Estimated by a model fitted to DFT

cubic Co2FeAl(110)/hexagonal Tb(10-10) by ML-predicted r2SCAN+rVV10 => ideal work of separation 3.44 J/m²
orthorhombic ScSi(111)/orthorhombic MoO3(100) by ML-predicted r2SCAN+rVV10 (remark: this method failed a lab check: work of separation) => ideal work of separation 2.47 J/m²
hexagonal AlTi4N3(0001)/cubic LuMg(100) by ML-predicted r2SCAN+rVV10 => ideal work of separation 3.05 J/m²
Pm-3m MgAu(110) on Cmmm Nb5B6(010) by ML-predicted r2SCAN+rVV10 => ideal work of separation 2.95 J/m²